Machine-learning estimates, not calculations

wurtzite AlN (P63mc), interstitial Cr next to interstitial O by surrogate hybrid DFT (HSE06) (remark: shallow levels aren't counted) -> transition level above valence band (+1/0) 2.39 eV